Estimates, from a fitted model

For each compound: ML-estimated band gap [eV]; ML-estimated atomic volume [Å³]; ML-estimated Debye temperature θ_D [kelvin]; ML-estimated thermal conductivity k [W/(m K)]
Cs1.96Rb0.04Te: 3.42, 50.7, 104, 0.72
In0.23Ga0.77As: 1.11, 23.7, 310, 10.5
FeO0.8F0.2: 2.34, 10.62, 436, 4.73
NiAlCr3.94V0.06S8: 0.92, 17.08, 400, 2.94
K3SbSe11V2: 1.26, 28.1, 162, 0.63
TbMg3Ru2O9: 0.81, 10.83, 521, 3.39
Hg6GeS4Br2Cl6: 2.68, 26.8, 132, 0.348
lithium tetrafluoroaluminate: 12.34, 10.34, 602, 7.0
La3BrO4: 5.16, 19.01, 310, 3.58
Cd4Te3S: 1.47, 31.0, 166, 2.04
VZn2BiSe0.24Te5.76 [P-1]: 0.46, 29.4, 164, 0.60
Ba2WO4: 0.75, 15.72, 337, 6.6
Hf3GeO8: 5.67, 10.75, 456, 4.01
Cs3CeI6: 2.82, 52.5, 98.9, 0.481
KSc2Ag3Se5: 1.40, 23.3, 216, 0.70
SbSeCl [Pnma]: 1.97, 26.9, 165, 1.11
Rb5Li6(FeO2)11: 2.60, 13.95, 395, 4.05
La3CuAs0.94P0.06Se7: 1.69, 25.2, 229, 0.72
Li2HfSnS4: 1.77, 19.83, 287, 1.17
Si16H22Cl6F2N2Sn: 2.90, 16.21, 258, 1.96
Al2Fe [Fddd]: 0.20, 13.02, 595, 9.3
LiAs0.7Sb0.3Se2: 1.03, 22.5, 208, 0.93
AgSc0.75Fe0.25O2: 2.82, 13.25, 350, 3.60
BaRe2H2S9: 1.92, 22.0, 192, 1.23